Estimated by a model fitted to DFT

- Fm-3m NbN(100) on Pnma Co2Si(101): surrogate r2SCAN+rVV10 work of separation 3.27 J/m²
- interface between In(101) and Na2O(110) (antifluorite type): surrogate r2SCAN+rVV10 (remark: this method failed a lab check: a work of adhesion's change between two substrates) work of separation 1 J/m²
- interface between Ca(111) and Ta2B(101) (CuAl2 type): surrogate r2SCAN+rVV10 (remark: this method has passed no lab check, and failed one on pairs that react) work of separation 2.3 J/m²
- interface between Y(0001) and Pd2Si(0001) (Fe2P type): surrogate r2SCAN+rVV10 (remark: this method has passed no lab check, and failed one on pairs that react) work of separation 3.52 J/m²
- cubic SrHg(110)/orthorhombic RuAl2(111) interface: surrogate r2SCAN+rVV10 (remark: this method failed a lab check: work of separation) work of separation 1.71 J/m²
- Pm-3m ScAl3(110) on Pm-3m LaZn(100): surrogate r2SCAN+rVV10 work of separation 2.38 J/m²
- interface between NiAl(110) and RuB2(210) (ruthenium diboride type): surrogate r2SCAN+rVV10 (remark: this method has passed no lab check, and failed one on pairs that react) work of separation 3.22 J/m²
- hexagonal NbN(10-10)/orthorhombic Cu2GeTe3(010) interface: surrogate r2SCAN+rVV10 work of separation 0.54 J/m²
- cubic HoTl(100)/monoclinic TaSb2(10-1) interface: surrogate r2SCAN+rVV10 work of separation 2.43 J/m²
- cubic SrTl(100)/rhombohedral CaMgC2O6(10-14) interface: surrogate r2SCAN+rVV10 (remark: this method failed a lab check: work of separation) work of separation 0.64 J/m²
- orthorhombic CrB(111)/hexagonal WC(10-11) interface: surrogate r2SCAN+rVV10 work of separation 4.33 J/m²
- cubic CoSi(100)/cubic BaZrO3(100) interface: surrogate r2SCAN+rVV10 (remark: this method failed a lab check: work of separation) work of separation 1.97 J/m²
- hexagonal NbN(10-11)/rhombohedral LiRhO2(10-14) interface: surrogate r2SCAN+rVV10 (remark: this method failed a lab check: work of separation) work of separation 3.8 J/m²
- Im-3m W(111) on Fm-3m Fe3Si(111): surrogate r2SCAN+rVV10 work of separation 5.72 J/m²
- monoclinic Ir4Si5(001)/hexagonal WSe2(0001) interface: surrogate r2SCAN+rVV10 (remark: this method failed a lab check: work of separation) work of separation 0.53 J/m²
- interface between K(110) and LiTaO3(11−20) (lithium niobate type): surrogate r2SCAN+rVV10 (remark: this method failed a lab check: a work of adhesion's change between two substrates) work of separation 0.91 J/m²